Properties predicted by machine learning for possibly hypothetical materials:

Calculations on AlGaAs2(001) contacted by YZn with ML-r2SCAN yield an interfacial energy γ of -1.19 J/m2.
Calculations on AlGaN2(000-1) contacted by LaSi with ML-r2SCAN yield an interfacial energy γ of 0.54 J/m2.